Hf3SBr6Cl in P3m1
functional: ML-r2SCAN+rVV10
mean electron effective mass: 3.4 electron masses

K2CoPuO6 in Fm-3m
functional: ML-DFT (r2SCAN)
mean electron effective mass: 3.2 electron masses

Li7Sr4(N3)15 in P-1
functional: ML-DFT (r2SCAN)
mean electron effective mass: 4.8 electron masses

PtSeO4 in P21/c
functional: ML-DFT (r2SCAN)
mean electron effective mass: 1.16 electron masses

AsRbPdS3 in P2_12_12_1
functional: ML-DFT (r2SCAN)
mean electron effective mass: 1.12 electron masses

K2HgMnCl6 in P-1
functional: ML-r2SCAN+U+rVV10
mean electron effective mass: 0.54 electron masses

CaCd6Si3Ge3S14 in P-1
functional: ML-DFT (r2SCAN)
mean electron effective mass: 0.53 electron masses

Sr4As2Se in Fd-3m
functional: ML-r2SCAN+rVV10
mean electron effective mass: 0.33 electron masses

CuZn2GaSe4 in I-42m
functional: ML-DFT (r2SCAN)
mean electron effective mass: 0.115 electron masses

Pb2WF8 in R32
functional: ML-r2SCAN+U
mean electron effective mass: 19.5 electron masses

Ba4AlNbO8 in P2_1/c
functional: ML-DFT (r2SCAN)
mean electron effective mass: 2.16 electron masses

HfTiO4 in C2/m
functional: ML-DFT (r2SCAN)
mean electron effective mass: 2.8 electron masses

Sr3Pu2OsF18 in P-1
functional: ML-DFT (r2SCAN)
mean electron effective mass: 24.8 electron masses

Rb2CuPd2S4 in Fmmm
functional: ML-r2SCAN+rVV10
mean electron effective mass: 1.51 electron masses

Gd3NbO7 in P-1
functional: ML-DFT (r2SCAN)
mean electron effective mass: 2.66 electron masses

Tl2LiVBr6 in C2/m
functional: ML-r2SCAN+U+rVV10
mean electron effective mass: 7.9 electron masses